Machine-learning estimates, not calculations

According to surrogate r2SCAN+rVV10, P42/mnm SnO2(100) on F-43m LiZnN(100) has a work of separation of 1.14 J/m².
According to surrogate r2SCAN+rVV10, In(101) on LiGaO2(010) (β-NaFeO2 structure) (remark: this method failed a lab check: a work of adhesion's change between two substrates) has a work of separation of 0.92 J/m².
According to surrogate r2SCAN+rVV10, an AgTcO4(001)/K2MgH4(001) junction has a work of separation of 0.4 J/m².
According to surrogate r2SCAN+rVV10, a Zr9S2(001)/OsSi(100) junction (remark: this method failed a lab check: work of separation) has a work of separation of 4.67 J/m².
According to surrogate r2SCAN+rVV10, a hexagonal C(0001)/BaAu2P4(001) junction (remark: this method failed a lab check: work of separation) has a work of separation of 0.31 J/m².
According to surrogate r2SCAN+rVV10, Im-3m Nb(110) on P4132 Mo3Al2C(100) has a work of separation of 4.73 J/m².
According to surrogate r2SCAN+rVV10, a NiAl(110)/NiS(11-20) junction has a work of separation of 1.91 J/m².
At the surrogate r2SCAN+rVV10 level, a LaPd3(100)/Cu2CdGeTe4(001) junction (remark: this method failed a lab check: work of separation) shows a work of separation of 2.06 J/m².
According to surrogate r2SCAN+rVV10, a Tm(10-11)/HgPo(110) junction has a work of separation of 2.79 J/m².
At the surrogate r2SCAN+rVV10 level, a SmRh(100)/Mn2Au(001) junction shows a work of separation of 3.59 J/m².
At the surrogate r2SCAN+rVV10 level, a TiN(100)/VIr3(111) junction shows a work of separation of 2.54 J/m².
According to surrogate r2SCAN+rVV10, Pm-3m TbHg(100) on Pnma ThS2(011) (remark: this method failed a lab check: work of separation) has a work of separation of 2.14 J/m².